Neural-network predictions for known or invented materials (not simulated directly)

crystal, space group, case, theory, ionization energy [eV]
BiScWO6, P-31c, (11-24) surface, ML-DFT (r2SCAN), 6.56
AgIn2PS2, "I-4m2, tetragonal", (0 0 1) surface plane, ML-r2SCAN+rVV10, 5.67
CaGaAlS4, "Ama2, orthorhombic", (1 1 0) surface plane, ML-r2SCAN+rVV10, 6.74
CdHgSSe, R3m, (11-20) surface, ML-DFT (r2SCAN), 5.77
Cr2Cd2Ga2Ge3O14, "P3m1, trigonal", (10-11) surface plane, ML-r2SCAN+U, 5.97
Mg2HfGe2S8, P21, (101) surface, ML-r2SCAN+rVV10, 6.32
CaCrFeF10, "Fmm2, orthorhombic", (1 0 0) surface plane, ML-r2SCAN+rVV10, 8.72
Ca2TiSe4, "Pbam, orthorhombic", (2 0 1) surface plane, ML-r2SCAN+rVV10, 5.01
K2Si(AsO4)2, P21/c, (110) surface, ML-r2SCAN+rVV10, 6.26
Nb4Tc2O17, P321, (0001) surface, ML-DFT (r2SCAN), 8.70
CdBeTe2, P3m1, (11-20) surface, ML-r2SCAN+rVV10, 5.41
Mg9Sb4P2, "C2/m, monoclinic", (2 0 -1) surface plane, ML-r2SCAN+rVV10, 4.13
Na6CdI4, "R-3c, rhombohedral", (11-20) surface plane, ML-r2SCAN+rVV10, 3.71
AlFeO3, "C2/m, monoclinic", (2 0 -1) surface plane, ML-DFT (r2SCAN), 6.68
Na2NiHfO4, "P2/c, monoclinic", (1 1 1) surface plane, ML-DFT (r2SCAN), 4.22
Li3BO4, "P21/c, monoclinic", (1 0 2) surface plane, ML-DFT (r2SCAN), 4.94
Mg3Zn2(BO3)3F, Pnma, (100) surface, ML-DFT (r2SCAN), 6.31
Cs2CuSbSe4, "I-4, tetragonal", (1 0 0) surface plane, ML-DFT (r2SCAN), 4.86
HgGaAlSnAs4, Pc, (010) surface, ML-DFT (r2SCAN), 5.20
BaAu2SnSe4, "Cm, monoclinic", (0 1 0) surface plane, ML-DFT (r2SCAN), 5.63
Si2Se3, P1, (010) surface, ML-r2SCAN+rVV10, 5.85
RbNa2Al4Hf6N13, "P-3m1, trigonal", (0001) surface plane, ML-r2SCAN+rVV10, 1.21
Mg4Cd2SeS5, P3m1, (01-11) surface, ML-r2SCAN+rVV10, 5.98
RbTaSBr4, C2, (110) surface, ML-DFT (r2SCAN), 6.91